Estimates for ideal, clean interfaces

Formula; Method; Remark; Result
NiAs (10-10) with a Fe3O4 (100) overlayer; ML-estimated r²SCAN+rVV10; -; separation work 1.34 J m⁻²
trigonal SiO2 (01-11) with a LaRh2 (111) overlayer; ML-estimated r²SCAN+rVV10; this method failed a lab check: work of separation; separation work 2.24 J m⁻²
HfIr3 (111) with an Al (100) overlayer; ML-estimated r²SCAN+rVV10; -; separation work 4.68 J m⁻²
Im-3m Mo(110) on P63/mmc Co(0001); ML-estimated r²SCAN+rVV10; -; separation work 5.14 J m⁻²
MgWO4 (010) with a rhombohedral Ga2O3 (10-11) overlayer; ML-estimated r²SCAN+rVV10; -; separation work 0.82 J m⁻²
MgO (100) with a hexagonal C (0001) overlayer; ML-estimated r²SCAN+rVV10; this method failed a lab check: work of separation; separation work 0.41 J m⁻²
Sr2Nb5O9 (001) with a TaTe4 (100) overlayer; ML-estimated r²SCAN+rVV10; -; separation work 1.11 J m⁻²
IrGe4 (10-10) with an Au (110) overlayer; ML-estimated r²SCAN+rVV10; -; separation work 2.04 J m⁻²
RbF (100) with a CaF2 (110) overlayer; ML-estimated r²SCAN+rVV10; -; separation work 0.45 J m⁻²
Pm-3m YAg(100) on Pm-3m YZn(100); ML-estimated r²SCAN+rVV10; -; separation work 3.14 J m⁻²
Bi12GeO20 (100) with a ZrSiSe (001) overlayer; ML-estimated r²SCAN+rVV10; this method failed a lab check: work of separation; separation work 0.43 J m⁻²
Ta(110) on Si-ended Mo3Si(110) (A15 structure); ML-estimated r²SCAN+rVV10; this method has passed no lab check, and failed one on pairs that react; ideal work of separation (W_sep) 4.31 J m⁻²
Pb (111)/lithium niobate-type LiNbO3 (11−20) stack; ML-estimated r²SCAN+rVV10; this method failed a lab check: a work of adhesion's change between two substrates; ideal work of separation (W_sep) 0.36 J m⁻²
NbB (010) with a Sn (110) overlayer; ML-estimated r²SCAN+rVV10; -; separation work 3.2 J m⁻²
KAs (010) with an YGe (010) overlayer; ML-estimated r²SCAN+rVV10; this method failed a lab check: work of separation; separation work 0.33 J m⁻²
Hf2Ge (112) with a NbRu (101) overlayer; ML-estimated r²SCAN+rVV10; -; separation work 3.8 J m⁻²
TiSe2 (0001) with a Ta3AlC2 (0001) overlayer; ML-estimated r²SCAN+rVV10; -; separation work 2.2 J m⁻²
TlInSe2 (100) with a Rb2Se3 (110) overlayer; ML-estimated r²SCAN+rVV10; -; separation work 0.37 J m⁻²
cubic ZrO2 (110) with an YbIn (110) overlayer; ML-estimated r²SCAN+rVV10; this method failed a lab check: work of separation; separation work 2.45 J m⁻²
ZrB2 (10-11) with a TaP (103) overlayer; ML-estimated r²SCAN+rVV10; -; separation work 2.81 J m⁻²
PrHg (110) with a LaCuO3 (10-14) overlayer; ML-estimated r²SCAN+rVV10; -; separation work 4.51 J m⁻²
CdZnTe2 (112) [zincblende (110)] with a tetragonal ZrO2 (100) overlayer; ML-estimated r²SCAN+rVV10; -; separation work 0.66 J m⁻²
InAs (100) with a ZnGa2Te4 (001) overlayer; ML-estimated r²SCAN+rVV10; -; separation work 1.47 J m⁻²
NiTe2 (0001) with a FeNi3 (111) overlayer; ML-estimated r²SCAN+rVV10; -; separation work 2.15 J m⁻²